Rough figures, taken from calculations and perturbed at random

formula, system, method, binding energy (positive if they attract) (Fermi level at mid-gap) [eV]
GaN (gallium nitride), S_{N}–H_{i}, approximate DFT-HSE06, -0.68